crystal; space group; theory; electrical resistivity at 300 K [micro-ohm cm]
NiYGe; Pnma, no. 62; ML-DFT (r2SCAN); 41.0
Ga₂PdLa; Cmcm, no. 63; ML-DFT (r2SCAN); 54
K2Cu3Te4Pd2Au3; P4/nmm; ML-DFT (r2SCAN); 55
Bi₂Hg; P-3m1, no. 164; ML-DFT (r2SCAN); 30.1